Rough figures, taken from calculations and perturbed at random.

The approximate r²SCAN prediction for the E_rel (lowest found at r = 3.96 Å, q = 0, zero at the nearest pair) of Mg on Zr's site next to a vacancy of O in monoclinic ZrO2 (P21/c) is about 0.89 eV.
Evaluating the E_rel (lowest found at r = 3.88 Å, q = -2, zero at the nearest pair) for the complex formed by a N-on-O substitution and a La-on-Zr substitution in monoclinic zirconium dioxide (P21/c, no. 14) with approximate r²SCAN gives about -0.1 eV.
The short answer is that the approximate r²SCAN E_rel (lowest found at r = 4.29 Å, q = +1, zero at the nearest pair) for S on O's site next to Si on Ga's site in beta-Ga2O3 (C2/m) is about -0.36 eV.
Property: E_rel (lowest found at r = 3.23 Å, q = 0, zero at the nearest pair); system: P on N's site next to Sc on Ga's site in wurtzite GaN (P63mc); approximate r²SCAN value: -0.53 eV.
Approximate r²SCAN predicts the E_rel (lowest found at r = 4.48 Å, q = -4, zero at the nearest pair) for the complex formed by a Sr-on-Hf substitution and a C-on-O substitution in HfZrO4 (HZO) (Pc, no. 7, alloy in an ordered configuration) to be about -1.2 eV.
The approximate r²SCAN E_rel (lowest found at r = 3.73 Å, q = -1, zero at the nearest pair) for the complex formed by a vacant Ga site and a F-on-N substitution in wurtzite gallium(III) nitride is about 2.20 eV.
The approximate r²SCAN number for the E_rel (lowest found at r = 4.5 Å, q = -1, zero at the nearest pair) of C on Ga's site next to Li on Ga's site in wurtzite GaN (P63mc) is about 0.99 eV.
The E_rel (lowest found at r = 5.45 Å, q = +1, zero at the nearest pair) that approximate r²SCAN assigns to Ge on Si's site next to P on Si's site in diamond cubic Si (Fd-3m) is about 0.0 eV.
Next is N on O's site next to N on O's site in alpha-Al2O3 (R-3c), where approximate r²SCAN puts the E_rel (lowest found at r = 3.79 Å, q = -2, zero at the nearest pair) at 0.19 eV.
Approximate r²SCAN puts the E_rel (lowest found at r = 4.71 Å, q = -2, zero at the nearest pair) for the complex formed by a N-on-O substitution and a N-on-O substitution in rutile stannic oxide (P42/mnm, no. 136) at about -0.2 eV.
